Machine-learning estimates, not calculations

compound & method & remark & work of separation per unit area [J/m²] \\
\hline
Fm$\bar{3}$m diiridium phosphide (110)/F$\bar{4}$3m gallium phosphide (110) & ML-predicted r2SCAN+rVV10 & this method failed a lab check: work of separation & 2.59 \\
P63/mmc Sm(0001) on I4/mmm NbGa3(101) & ML-predicted r2SCAN+rVV10 & - & 2.92 \\
Im$\bar{3}$m lithium (100)/Fddd indium oxyfluoride (011) & ML-predicted r2SCAN+rVV10 & this method failed a lab check: work of separation & 2.68 \\
I4/mmm zirconium trialuminide (001)/P6$_3$/mmc Ti$_2$InN (0001) & ML-predicted r2SCAN+rVV10 & - & 4.01 \\
Cmcm zirconium monosilicide (001)/Cmcm CaTi$_2$O$_4$ (001) & ML-predicted r2SCAN+rVV10 & - & 1.66 \\
Cmcm FeAl$_6$ (111)/P4/mmm FeNi (001) & ML-predicted r2SCAN+rVV10 & - & 3.56 \\
Cmcm zirconium disilicide (010)/Amm2 potassium niobate (100) & ML-predicted r2SCAN+rVV10 & this method failed a lab check: work of separation & 0.7 \\
I4/mcm W2B(211) on Im-3m W(110) & ML-predicted r2SCAN+rVV10 & - & 6.29 \\